Estimates for ideal, clean interfaces

CuAu (101)/vanadium nitride (110) interface by ML-r²SCAN+rVV10 (remark: this method has passed no lab check, and failed one on pairs that react) → ideal work of separation (W_sep) 2.25 J/m2
film of tetragonal niobium phosphide (103) on fcc cobalt (100) by ML-r²SCAN+rVV10 → separation work 3.69 J/m2
film of fluorite-type PtIn₂ (110) on tetragonal thulium oxyiodide (001) by ML-r²SCAN+rVV10 (remark: this method failed a lab check: work of separation) → separation work 0.51 J/m2
Immm Nb3B4(001) on P4/mbm Ta3B2(100) by ML-r²SCAN+rVV10 → separation work 5.56 J/m2
P63/mmc Hf2S(0001) on P4/mmm Ba2Nb5O9(001) by ML-r²SCAN+rVV10 → separation work 2.83 J/m2
C2/m Ga4GeO8(20-1) on R-3 MgTiO3(0001) by ML-r²SCAN+rVV10 → separation work 0.7 J/m2
film of tetragonal TiAlN₂ (110) [rock salt (100)] on tetragonal manganese aluminum (001) by ML-r²SCAN+rVV10 → separation work 2.28 J/m2
film of tetragonal Ti₄O₅ (001) on silica (001) [I4̄2d] by ML-r²SCAN+rVV10 (remark: this method failed a lab check: work of separation) → separation work 2.07 J/m2
Fm-3m Ag(100) on Fm-3m NaCl(110) by ML-r²SCAN+rVV10 (remark: this method failed a lab check: work of separation) → separation work 0.48 J/m2
film of orthorhombic BaB₂Se₆ (001) on chalcopyrite magnesium germanium phosphide (110) by ML-r²SCAN+rVV10 → separation work 0.26 J/m2
film of cubic Ca₃SnO (110) on cubic gallium phosphide (110) by ML-r²SCAN+rVV10 → separation work 0.96 J/m2
film of tetragonal pentatungsten trisilicide (100) on rhombohedral iridium trifluoride (101̄1) by ML-r²SCAN+rVV10 (remark: this method failed a lab check: work of separation) → separation work 3.34 J/m2
film of cubic Sc₃InN (100) on rhombohedral scandium chloride (0001) by ML-r²SCAN+rVV10 (remark: this method failed a lab check: work of separation) → separation work 0.55 J/m2
cerium (111)/ditungsten boride (101) interface by ML-r²SCAN+rVV10 (remark: this method has passed no lab check, and failed one on pairs that react) → ideal work of separation (W_sep) 4 J/m2
film of bcc chromium (111) on cubic rubidium oxide (111) by ML-r²SCAN+rVV10 (remark: this method failed a lab check: work of separation) → separation work 0.43 J/m2
film of cubic cadmium selenide (110) on hexagonal chromium disilicide (101̄0) by ML-r²SCAN+rVV10 → separation work 1.59 J/m2
film of rutile ruthenium dioxide (101) on orthorhombic platinum silicide (011) by ML-r²SCAN+rVV10 → separation work 2.34 J/m2
film of bcc molybdenum (110) on hexagonal Ti₂AlC (0001) by ML-r²SCAN+rVV10 → separation work 4.96 J/m2
film of B2 TbMg (100) on tetragonal Sr₄As₂O (001) by ML-r²SCAN+rVV10 (remark: this method failed a lab check: work of separation) → separation work 1.09 J/m2
film of cubic lutetium oxide (110) on rhombohedral Ba₂BiSbO₆ (112̄0) by ML-r²SCAN+rVV10 → separation work 1.16 J/m2
film of α-V₃S (110) on tetragonal niobium arsenide (001) by ML-r²SCAN+rVV10 → separation work 3.81 J/m2
film of tetragonal tin (110) on fcc thorium (100) by ML-r²SCAN+rVV10 → separation work 2.19 J/m2
calcium (111)/niobium carbide (110) interface by ML-r²SCAN+rVV10 (remark: this method has passed no lab check, and failed one on pairs that react) → ideal work of separation (W_sep) 3.06 J/m2
Cmcm ScSi(111) on Cmcm BaPdS2(010) by ML-r²SCAN+rVV10 (remark: this method failed a lab check: work of separation) → separation work 0.99 J/m2
film of fcc copper (110) on β-PbF₂ (110) by ML-r²SCAN+rVV10 (remark: this method failed a lab check: work of separation) → separation work 0.7 J/m2
Fm-3m TbTe(100) on Pm-3m KMgF3(100) by ML-r²SCAN+rVV10 (remark: this method failed a lab check: work of separation) → separation work 0.41 J/m2
hafnium (0001)/disilicon dinitride oxide (110) interface by ML-r²SCAN+rVV10 (remark: this method failed its lab check) → ideal work of separation (W_sep) 2.77 J/m2
Pnma CaTiO3(100) on P-4m2 Si3Ge(112) [diamond structure (110)] by ML-r²SCAN+rVV10 → separation work 1.92 J/m2
film of orthorhombic nickel monosilicide (011) on monoclinic titanium trisulfide (001) by ML-r²SCAN+rVV10 (remark: this method failed a lab check: work of separation) → separation work 0.97 J/m2
cobalt (0001)/ditungsten boride (101) interface by ML-r²SCAN+rVV10 (remark: this method has passed no lab check, and failed one on pairs that react) → ideal work of separation (W_sep) 5.01 J/m2
film of hexagonal Mo₂GaC (0001) on trigonal platinum diselenide (0001) by ML-r²SCAN+rVV10 → separation work 2.28 J/m2
film of tetragonal lanthanum oxychloride (001) on α-NdB₃O₆ (101̄) by ML-r²SCAN+rVV10 → separation work 0.39 J/m2